# Neural-network predictions for possibly hypothetical materials (not calculations)

crystal  functional  remark  VBO (first layer − the second layer) [eV]
In0.8125Ga0.1875As0.3125P0.6875/Zn0.9375Mg0.0625Se on GaAs(110)  ML-HSE06 + spin-orbit coupling  this method failed a lab check  0.91
junction between In0.125Al0.75Ga0.125N and AlxGa1−xN (x = 0.9375), strained to In0.375Al0.625N (0001)  ML-HSE06 + spin-orbit coupling  this method failed a lab check  0.09
junction between InxGa1−xP (x = 0.875) and In0.5625Al0.4375As0.9375P0.0625, strained to InP (001)  ML-HSE06 + spin-orbit coupling  this method failed a lab check  -0.16
junction between Hg0.3125Zn0.5Mg0.1875Se and InxGa1−xAs (x = 0.625), strained to GaSb (110)  ML-HSE06 + spin-orbit coupling  this method failed a lab check  -0.70
junction between Hg0.1875Zn0.25Cd0.4375Mg0.125Te and CdS1−xTex (x = 0.625), strained to InSb (110)  ML-HSE06 + spin-orbit coupling  this method failed a lab check  0.18
junction between InxGa1−xSb (x = 0.25) and In0.5Al0.5As0.3125Sb0.6875, strained to In0.125Al0.875Sb (001)  ML-HSE06 + spin-orbit coupling  this method failed a lab check  0.36
Zn0.9375Mg0.0625S0.25Te0.75/AlSb on GaAs(001)  ML-HSE06 + spin-orbit coupling  this method failed a lab check  -0.77
AlAs0.125Sb0.875/In0.25Al0.75As0.375Sb0.625 on In0.1875Al0.8125Sb(001)  ML-HSE06 + spin-orbit coupling  this method failed a lab check  -0.02
junction between InxGa1−xAs (x = 0.625) and In0.625Al0.25Ga0.125P, strained to GaAs (001)  ML-HSE06 + spin-orbit coupling  this method failed a lab check  0.78
junction between InxGa1−xAs (x = 0.9375) and InxGa1−xSb (x = 0.375), strained to InP (001)  ML-HSE06 + spin-orbit coupling  this method failed a lab check  -0.86
junction between AlP1−xSbx (x = 0.75) and indium arsenide, strained to GaSb (001)  ML-HSE06 + spin-orbit coupling  this method failed a lab check  0.11
junction between MgS1−xSex (x = 0.4375) and HgxCd1−xS (x = 0.5), strained to ZnSe0.5Te0.5 (001)  ML-HSE06 + spin-orbit coupling  this method failed a lab check  -0.73
Al0.8125Ga0.1875Sb/MgS0.25Se0.4375Te0.3125 on InP(110)  ML-HSE06 + spin-orbit coupling  this method failed a lab check  1.92
junction between silicon and Si1−xGex (x = 0.65625), strained to Ge (110)  ML-HSE06 + spin-orbit coupling  this method failed a lab check  -0.35
junction between ZnS1−xSex (x = 0.5625) and AlxGa1−xAs (x = 0.9375), strained to In0.25Al0.75As (110)  ML-HSE06 + spin-orbit coupling  this method failed a lab check  -0.68
In0.6875Al0.3125As0.9375Sb0.0625/GaSb on InAs0.5625P0.4375(110)  ML-HSE06 + spin-orbit coupling  this method failed a lab check  -0.81
junction between GaP1−xSbx (x = 0.0625) and AlxGa1−xAs (x = 0.6875), strained to InP (110)  ML-HSE06 + spin-orbit coupling  this method failed a lab check  0.24
junction between AlAs1−xPx (x = 0.1875) and ZnSe1−xTex (x = 0.25), strained to In0.125Ga0.875As (001)  ML-HSE06 + spin-orbit coupling  this method failed a lab check  -0.01
junction between InxGa1−xP (x = 0.9375) and InxGa1−xAs (x = 0.5), strained to GaP (110)  ML-HSE06 + spin-orbit coupling  this method failed a lab check  -0.49
junction between In0.1875Al0.0625Ga0.75As and In0.625Al0.25Ga0.125P, strained to GaSb (001)  ML-HSE06 + spin-orbit coupling  this method failed a lab check  0.46
GaAs0.1875P0.8125/AlSb on InP(001)  ML-HSE06 + spin-orbit coupling  this method failed a lab check  -0.41
junction between InxAl1−xSb (x = 0.0625) and AlAs1−xSbx (x = 0.9375), strained to AlP0.125Sb0.875 (001)  ML-HSE06 + spin-orbit coupling  this method failed a lab check  0.11
GaAs/Si0.46875Ge0.53125 on Ge(001)  ML-HSE06 + spin-orbit coupling  this method failed a lab check  -0.23
GaAs0.25Sb0.75/In0.5Ga0.5As0.8125P0.1875 on AlAs(110)  ML-HSE06 + spin-orbit coupling  this method failed a lab check  0.81